Rough figures, taken from calculations and perturbed at random.

With approximate r²SCAN+rVV10 with HSE06 band edges, the VBO (BiTeI relative to WSeTe) for WSeTe on BiTeI (remark: unreliable, as it has next to no gap; this method failed a lab check: barrier for holes) is about -0.95 eV.
At the approximate r²SCAN+rVV10 with HSE06 band edges level, the VBO (InSe relative to PtSTe) for PtSTe on InSe (remark: this method failed a lab check: barrier for holes) is -1.36 eV.
[approximate r²SCAN+rVV10 with HSE06 band edges] The VBO (Mo0.5W0.5S2 relative to WSeS) for a WSeS/Mo0.5W0.5S2 van der Waals heterostructure (remark: this method failed a lab check: barrier for holes) is about -0.51 eV.
The approximate r²SCAN+rVV10 with HSE06 band edges value of the VBO (Bi2Te2Se relative to PbFI) for a PbFI/Bi2Te2Se van der Waals heterostructure (remark: this method failed a lab check: barrier for holes) is 1.74 eV.
The table lists the approximate r²SCAN+rVV10 with HSE06 band edges VBO (BN relative to PbO) for a PbO/BN van der Waals heterostructure (remark: this method failed a lab check: barrier for holes) as about -1.52 eV.
The approximate r²SCAN+rVV10 with HSE06 band edges result for the VBO (SnSe2 relative to BN) of BN on SnSe2 (remark: this method failed a lab check: barrier for holes) is 0.41 eV.
Method: approximate r²SCAN+rVV10 with HSE06 band edges; property: VBO (HfS2 relative to PbBi2Te4); structure: PbBi2Te4 on HfS2 (remark: this method failed a lab check: barrier for holes); value: about -1.69 eV.
For a PbFI/TiNBr van der Waals heterostructure (remark: this method failed a lab check: barrier for holes), approximate r²SCAN+rVV10 with HSE06 band edges gives the VBO (TiNBr relative to PbFI) as 0.13 eV.
The short answer is that the approximate r²SCAN+rVV10 with HSE06 band edges VBO (Sb2Te2Se relative to BiOBr) for a BiOBr/Sb2Te2Se van der Waals heterostructure (remark: this method failed a lab check: barrier for holes) is about 3.13 eV.
For WS2 on PdSe2 (remark: this method failed a lab check: barrier for holes), we find the approximate r²SCAN+rVV10 with HSE06 band edges VBO (PdSe2 relative to WS2) to be -0.24 eV.
Next is a HfSeS/HfS2 van der Waals heterostructure (remark: this method failed a lab check: barrier for holes), where approximate r²SCAN+rVV10 with HSE06 band edges puts the VBO (HfS2 relative to HfSeS) at about -0.82 eV.
The approximate r²SCAN+rVV10 with HSE06 band edges value of the VBO (TeO2 relative to BN) for a BN/TeO2 van der Waals heterostructure (remark: this method failed a lab check: barrier for holes) is 0.2 eV.
Modelling GaS on SnS (remark: this method failed a lab check: barrier for holes) with approximate r²SCAN+rVV10 with HSE06 band edges, one finds that the VBO (SnS relative to GaS) is about 1.95 eV.
We report the approximate r²SCAN+rVV10 with HSE06 band edges VBO (HfNCl relative to BiOI) for a BiOI/HfNCl van der Waals heterostructure (remark: this method failed a lab check: barrier for holes) as about -0.55 eV.
